| formula | space group | functional | zero-frequency electronic birefringence Δn(0) |
|---|---|---|---|
| C14H18Br2N2Au | P-1 | ML-r2SCAN+rVV10 shifted to the HSE06 gap | 0.31 |
| monoclinic CsNaWS₄ | P2₁/m | ML-r2SCAN+rVV10 shifted to the HSE06 gap | 0.038 |